Estimates for ideal, clean interfaces

orthorhombic NiSi(001)/rhombohedral Ba2BiSbO6(11-20) interface | ML-predicted r²SCAN+rVV10 (remark: this method failed a lab check: work of separation) | work of separation W_sep: 2.2 J/m2
rhombohedral NaYS2(0001)/tetragonal Ba2ZnN2(110) interface | ML-predicted r²SCAN+rVV10 | work of separation W_sep: 0.6 J/m2
I4/mcm Ta2B(001) on Fm-3m Rh(100) | ML-predicted r²SCAN+rVV10 | work of separation W_sep: 5.9 J/m2
trigonal MgBr2(0001)/orthorhombic AlInN2(010) [wurtzite (10-10)] interface | ML-predicted r²SCAN+rVV10 | work of separation W_sep: 0.3 J/m2
P-3m1 La2O3(0001) on Ibam Ba2ZnSb2(110) | ML-predicted r²SCAN+rVV10 | work of separation W_sep: 0.6 J/m2
Im-3m Cr(100) on Im-3m Cs(100) | ML-predicted r²SCAN+rVV10 | work of separation W_sep: 0.6 J/m2
tetragonal Hf2Ge(211)/bcc Li(110) interface | ML-predicted r²SCAN+rVV10 | work of separation W_sep: 1.9 J/m2
Fm-3m NiSi2(110) on F-43m ScAuSn(110) | ML-predicted r²SCAN+rVV10 (remark: this method failed a lab check: work of separation) | work of separation W_sep: 2.1 J/m2